Estimated by a model fitted to DFT

{"compound": "monoclinic HfO2", "system": "defect pair of a scandium-on-hafnium substitution and a boron-on-hafnium substitution (ScHf–BHf)", "method": "ML-estimated HSE06", "complex binding energy (Fermi level at the host's own trapped hole's level, positive = bound) [eV]": 0.79}
{"compound": "wurtzite AlN", "space_group": "P63mc, #186", "system": "defect pair of an iron interstitial defect and an indium-on-aluminum substitution (Fe_i–In_Al)", "method": "surrogate HSE06", "remark": "shallow levels aren't counted", "trap level Et − Ev (2+/3+) [eV]": 0.23}
{"compound": "4H-SiC", "space_group": "P63mc, #186", "system": "defect pair of a fluorine interstitial defect and a carbon monovacancy (F_i–V_C)", "method": "ML-HSE06", "remark": "shallow levels aren't counted", "trap level Et − Ev (0/+) [eV]": 1.92}
{"compound": "α-Al2O3", "system": "defect pair of a scandium-on-aluminum substitution and a carbon-on-aluminum substitution (ScAl–CAl)", "method": "estimated HSE06", "remark": "shallow levels aren't counted", "trap level Et − Ev (0/+) [eV]": 4.71}
{"compound": "beta-Ga2O3", "space_group": "C2/m", "system": "Al on Ga's site next to Ga on O's site", "method": "surrogate HSE06", "complex binding energy (Al_Ga^{×} + Ga_O^{•} ⇌ (Al_Ga-Ga_O)^{•}, positive = bound) [eV]": 0.02}
{"compound": "diamond cubic Si", "space_group": "Fd-3m, #227", "system": "defect pair of a potassium interstitial defect and tellurium at a substitutional site (K_i–Te_Si)", "method": "surrogate HSE06", "complex binding energy (neutral pair from neutral constituents, positive = bound) [eV]": 0.41}
{"compound": "BN", "space_group": "F-43m", "system": "Na on B's site next to Zn on B's site", "method": "ML-predicted HSE06", "remark": "shallow levels aren't counted", "trap level Et − Ev (2−/−) [eV]": 2.31}
{"compound": "α-quartz SiO2", "space_group": "P3221, #154", "system": "defect pair of an oxygen interstitial and a magnesium-on-silicon substitution (O_i–Mg_Si)", "method": "estimated HSE06", "complex binding energy (Mg_Si′ + O_i^{×} ⇌ (Mg_Si-O_i)′, positive = bound) [eV]": 1.98}
{"compound": "monoclinic ZrO2", "space_group": "P21/c", "system": "C on Zr's site next to Si on Zr's site", "method": "ML-predicted HSE06", "complex binding energy (C_Zr′′ + Si_Zr^{×} ⇌ (C_Zr-Si_Zr)′′, positive = bound) [eV]": 1}
{"compound": "CuAu-I ordered In0.5Ga0.5As", "system": "defect pair of a silicon-on-gallium substitution and a nitrogen-on-arsenic substitution (SiGa–NAs), long-range-ordered alloy", "method": "ML-HSE06", "complex binding energy (neutral pair from neutral constituents, positive = bound) [eV]": -0.03}
{"compound": "rhombohedral LaAlO3", "system": "defect pair of a sulfur-on-oxygen substitution and a magnesium-on-aluminum substitution (SO–MgAl)", "method": "surrogate HSE06", "remark": "shallow levels aren't counted", "trap depth Ec − Et (5+/7+) [eV]": 5.23}
{"compound": "Si2N2O", "space_group": "Cmc21", "system": "Mo on Si's site next to Sr on Si's site", "method": "ML-predicted HSE06", "remark": "shallow levels aren't counted", "trap level Et − Ev (−/0) [eV]": 2.83}
{"compound": "zinc-blende ZnS", "system": "defect pair of a zinc monovacancy and a tin-on-zinc substitution (VZn–SnZn)", "method": "surrogate HSE06", "complex binding energy (Sn_Zn^{×} + V_Zn′′ ⇌ (Sn_Zn-V_Zn)′′, positive = bound) [eV]": 0.4}
{"compound": "β-Si3N4", "space_group": "P63/m", "system": "interstitial Na next to interstitial O", "method": "ML-HSE06", "remark": "shallow levels aren't counted", "trap depth Ec − Et (−/+) [eV]": 4.05}